Please note that all values here are machine-learned estimates of the indicated method's results, not actual calculations or measurements. Some random noise has been added.

For interstitial Fe attached to a monovacancy with four C substituted in its first shell in germanium, the sequential binding energy (energy with which the preformed neutral cluster holds one further neutral interstitial) expected from surrogate HSE06 is 2.6 eV.
Surrogate HSE06 | the nearest-neighbour pair of a single Si atom replacing N and W occupying one B site in bulk hexagonal BN | defect-pair binding energy (all species neutral, positive for attraction) | 2.0 eV
Applied to one Co atom in an interstitial position held at a cluster of one B substituted next to a vacancy in germanium, surrogate HSE06 gives the attachment energy (one extra neutral interstitial joining a neutral cluster, positive if bound) as about 3.8 eV.
For reference, the surrogate HSE06 binding energy (energy released when two neutral defects form a neutral pair) for the first-neighbour pair formed by an interstitial vanadium atom and the Ta interstitial in β-Si3N4 is 1.71 eV.
The surrogate HSE06 result for the pair binding energy of a single Mn interstitial adjacent to an extra B atom between lattice sites in Ge (remark: all defects neutral) is 2.5 eV.
With exchange and correlation described by surrogate HSE06, the interstitial binding energy (relative to the existing neutral cluster and a distant neutral interstitial, positive if bound) for an extra Mn atom between lattice sites trapped by a complex of one vacancy and two Bi on adjoining lattice sites in silicon is about 2.09 eV.
In surrogate r2SCAN, the separation energy per unit area (after relaxation, impurity kept on the side that minimizes the energy) associated with Ag(111) bonded to tetragonal zirconia-type HfO2(101) with F at an areal density of 8.9 nm^-2 in between (remark: not checked against measurements) is about 1.4 J/m².
Estimated defect binding energy (pair and separate parts all uncharged, positive means bound) for Sb substituting for Zr and the Co_i defect on neighbouring sites in monoclinic ZrO2 (surrogate HSE06): 0.9 eV.
For the YPt2/Si(001) heterointerface hosting an interstitial Cr atom (remark: an idealized interface), surrogate r2SCAN gives the solute segregation energy (energy with the dopant at its preferred interface site less that with it in the semiconductor) as -1.5 eV.
As for P on the S sublattice and an extra C atom between lattice sites on neighbouring sites in bulk 2H-MoS2, the defect binding energy (pair and separate parts all uncharged, positive means bound) with surrogate HSE06 comes out at 0.9 eV.
Density functional theory with surrogate HSE06 puts the binding energy for Be occupying one Y site and a single Y vacancy side by side in bixbyite Y2O3 (remark: all defects neutral) at 0.1 eV.
Here the dopant segregation energy for the Rh2Ge/Ge(111) interface with a single Au interstitial (remark: an idealized interface) is given by surrogate r2SCAN as -2.33 eV.
[surrogate HSE06] The defect binding energy (pair and separate parts all uncharged, positive means bound) for one Ta atom in place of a host Si atom as a nearest neighbour of Ni on the Ge sublattice in SiGe (F-43m) is about 2.04 eV.
In the case of the Co_i defect at the interface of amorphous Zn0.7Zr0.3O1.3 on Si(001) (remark: an idealized interface; a learned potential made the glass), the dopant segregation energy from surrogate r2SCAN is -0.5 eV.
